Surrogate-model predictions

GaN, F(i) with charge +1, wurtzite
functional: ML-predicted HSE06
migration enthalpy: 2.18 eV

monoclinic HfO2 (space group P21/c), Be on the Hf site paired with a Li_i interstitial
functional: estimated HSE06
remark: shallow levels aren't counted
location of ε(+2/+1) above the valence band edge: 0.4 eV

SiC (space group P63mc), vanadium migration by the interstitial mechanism, 4H, charge +1
functional: estimated DFT (r2SCAN)
migration barrier: 3.09 eV